Properties predicted by machine learning for known or invented materials (not first-principles results):

Calculations on non-crystalline Fe–Y–B (75 at.% Fe, 8 at.% Y and 17 at.% B) with ML-r2SCAN meta-GGA (remark: a learned potential made the glass) yield a formation energy per atom of 0.0 eV atom⁻¹.
Calculations on glassy Si-Mg-O-N (cation ratio Si:Mg = 82:18, N/(N+O) = 0.49) with ML-r2SCAN+rVV10 (remark: a learned potential made the glass) yield a formation energy per atom of -2.0 eV atom⁻¹.
Calculations on glassy Sn–Si–Sb–S (29 at.% Sn, 26 at.% Si, 26 at.% Sb and 19 at.% S) with ML-r2SCAN+rVV10 (remark: a learned potential made the glass) yield a formation energy per atom of 0.0 eV atom⁻¹.
Calculations on glassy Zr–N–O (31 at.% Zr, 24 at.% N and 45 at.% O, 2.031 g/cm3) with ML-r2SCAN+rVV10 (remark: a learned potential made the glass) yield a formation energy per atom of -2.8 eV atom⁻¹.
With ML-r2SCAN+rVV10, we obtain for glassy BiZrWOx (Bi:Zr:W = 47:35:18) (remark: a learned potential made the glass) a formation energy per atom of -2.4 eV atom⁻¹.
With ML-r2SCAN+rVV10, we obtain for glassy AlSiZrYOx (Al:Si:Zr:Y = 35:32:24:9) (remark: a learned potential made the glass) a formation energy per atom of -3.3 eV atom⁻¹.
With ML-r2SCAN+rVV10, we obtain for glassy In–Ge–As (39 at.% In, 37 at.% Ge and 24 at.% As) (remark: a learned potential made the glass) a formation energy per atom of -0.1 eV atom⁻¹.
With ML-r2SCAN+rVV10, we obtain for glassy BaZrSiOx (Ba:Zr:Si = 72:18:10) (remark: a learned potential made the glass) a formation energy per atom of -3.2 eV atom⁻¹.
With ML-r2SCAN+rVV10, we obtain for glassy GaZnTaAlOx (Ga:Zn:Ta:Al = 52:19:17:12) (remark: a learned potential made the glass) a formation energy per atom of -2.3 eV atom⁻¹.
With ML-r2SCAN+rVV10, we obtain for glassy In–Ge–Te–Se (9 at.% In, 27 at.% Ge, 35 at.% Te and 29 at.% Se) (remark: a learned potential made the glass) a formation energy per atom of -0.1 eV atom⁻¹.
Calculations on glassy GaTaTiOx (Ga:Ta:Ti = 64:20:16) with ML-r2SCAN+rVV10 (remark: a learned potential made the glass) yield a formation energy per atom of -2.5 eV atom⁻¹.
With ML-r2SCAN+rVV10, we obtain for glassy InSiGaOx (In:Si:Ga = 42:38:20) (remark: a learned potential made the glass) a formation energy per atom of -2.3 eV atom⁻¹.